Surrogate-model predictions

cubic silicon (Fd3̄m), boron diffusing interstitially, diamond-cubic, +3 charge state by ML-predicted DFT-r2SCAN -> migration barrier 0.45 eV
tetragonal strontium titanate (I4/mcm), calcium atom occupying a strontium lattice site paired with an iron atom occupying a strontium lattice site by estimated DFT-HSE06 -> pair binding energy (Ca_Sr× + Fe_Sr′ ⇌ (Ca_Sr–Fe_Sr)′, > 0 is attractive) -0.14 eV